Machine-learning estimates, not calculations

Compound  Space group  Case  Functional  Binding energy (positive if they attract) (Fermi level at the valence band's top) [eV]
InGaZnO4  P2/m  Al on Ga's site next to Y on In's site, an ordered alloy  ML-estimated DFT-HSE06  0.03